Rough figures, taken from calculations and perturbed at random

monoclinic HfO2, C–H defect pair (C_O–H_i) by approximate HSE -> (+/−) thermodynamic transition level above the valence band edge 2.91 eV
monoclinic ZrO2 (#14), Al–Ca defect pair (Al_Zr–Ca_Zr) by approximate HSE (remark: the host may rearrange around Al_Zr–Ca_Zr(-1)) -> (−/3−) thermodynamic transition level above the valence band edge 2.02 eV
wurtzite ZnO (P63mc), Ag on Zn's site next to a vacancy of Zn by approximate HSE -> (2−/3−) thermodynamic transition level above the valence band edge 2.33 eV
α-Al2O3 (#167), Hf–La defect pair (Hf_Al–La_Al) by approximate HSE (remark: Hf_Al–La_Al(+3) may not be converged) -> (3+/2+) thermodynamic transition level above the valence band edge 0.44 eV
c-BN, O–H defect pair (O_N–H_i) by approximate HSE -> (2+/0) thermodynamic transition level above the valence band edge 2.71 eV
diamond-cubic Ge (Fd-3m), P on Ge's site next to P on Ge's site by approximate HSE -> (+/0) thermodynamic transition level above the valence band edge 0.65 eV
wurtzite AlN, C–O defect pair (C_N–O_N) by approximate HSE -> (2+/+) thermodynamic transition level above the valence band edge 0.37 eV
zinc-blende GaSb (F-43m), Ga on Sb's site by approximate HSE (remark: Ga_Sb(0) may not be converged; Ga_Sb(-1) may not be converged) -> (0/−) thermodynamic transition level above the valence band edge 0.36 eV